At the ML-r²SCAN+rVV10 with HSE06 band edges level, Cmcm Sr2Ta2O7(010) on Im-3 IrP3(110) shows a valence band discontinuity ΔEv (positive if higher in Sr2Ta2O7) of -4.20 eV.
According to ML-hybrid DFT (HSE06), a substitutional S impurity at the O site in YVO4 in I4_1/a (remark: further charges may be stable) has a trap level Et − Ev (0/1+) of 1.73 eV.
According to ML-HSE06 + spin-orbit coupling, Al0.9375Ga0.0625N/In0.25Ga0.75N on ZnO(10−10) (remark: this method failed a lab check) has a conduction band discontinuity ΔEc (positive if higher in In0.25Ga0.75N) of -1.53 eV.
At the ML-DFT (r2SCAN) level, the (310) surface of Sb3Pd3O11 in Pn-3 shows a work function Φ of 6.14 eV.
According to ML-hybrid DFT (HSE06), the (112) CaFe2(Ta2Se7)2 surface in P-1 (from the bulk band edges) has an ionization potential of 5.85 eV.
At the ML-DFT (r2SCAN) level, GaSe2 in I41 shows a high-frequency dielectric constant ε∞ of 7.40.
According to ML-r²SCAN+rVV10, K6RbSm2Ag5Se9 in Cm has a shear elastic modulus of 16.7 GPa.
At the ML-DFT (r2SCAN) level, amorphous Ti44La31Si25 oxide (remark: a learned potential made the glass) shows a form. energy of -3.25 eV/atom.
According to ML-r²SCAN+U, Tl2Fe6Ni4GeO16 in R3 has a bulk modulus K of 87 GPa.
At the ML-DFT (r2SCAN) level, AuAl2Ga in I4/mmm shows an E_form of -0.15 eV/atom.
At the ML-r²SCAN+rVV10 with HSE06 band edges level, a cubic LuS(100)/tetragonal TbPO4(110) stack (remark: this method failed a lab check; 4f levels left out) shows a Schottky barrier to the conduction band of 1.81 eV.
According to ML-r²SCAN with HSE06 band edges, a ZrVSi/AlSb(110) stack (remark: this method failed a lab check) has a Schottky barrier to the conduction band of 0.86 eV.
According to ML-DFT (r2SCAN), a neutral Ge vacancy defect in YIr2Ge2 in I4/mmm (in the germanium-rich limit) has a formation enthalpy of 2.23 eV.
At the ML-hybrid DFT (HSE06) level, BiMgRuO5 in P2_1/c shows a predicted band gap of 1.81 eV.
According to ML-r²SCAN and r²SCAN+rVV10, Ag2HgSiTe4 in I-4 has a static dielectric constant of 14.7.
According to ML-r²SCAN with HSE06 band edges, a substitutional F impurity at the O site in C5H5AgClN5O4 in P-1 (growth conditions giving the lowest defect formation energy) (remark: further charges may be stable) has a defect formation energy at mid-gap of 0.88 eV.